Values estimated by a neural network for known or invented materials (not calculations):

ML-r2SCAN+rVV10 with HSE06 band edges predicts that Li-terminated LiAlO$_{2}$(101) covered by Nb(110) has an n-type Schottky barrier of 1.7 eV.
ML-r2SCAN with HSE06's shift predicts that amorphous Ti59La21Al20 oxide (remark: a learned potential made the glass; this method failed a lab check) has a predicted Tauc gap energy E$_{T}$ of 4.3 eV.
ML-r2SCAN gives Na2CuSi4O10 (P-1) an incompressibility of 56 GPa.
ML-r2SCAN gives the (0001) surface of Ti5SnC4 (P63/mmc) a surface energy γ of 1.9 J m⁻².
ML-HSE06 gives Mg$_{8}$In$_{3}$RuS$_{12}$ (magnesium indium ruthenium sulfide) (P1) a predicted band gap of 1.6 eV.
ML-HSE06+SOC gives Si0.09375Ge0.90625/Si0.25Ge0.75 on GaAs(110) (remark: this method failed a lab check) a valence band offset (Si$_{0.09375}$Ge$_{0.90625}$ relative to Si$_{0.25}$Ge$_{0.75}$) of 0.1 eV.
ML-r2SCAN+rVV10 with HSE06 band edges predicts that AlN(10−10) covered by Bi(0001) has an n-type Schottky barrier of 3.2 eV.
ML-r2SCAN with HSE06 band edges predicts that the O vacancy in InNbO$_{3}$ (indium niobium oxide) (C2/m) (remark: further charges may be stable) has a (+1/0) level relative to the valence band maximum of 1.4 eV.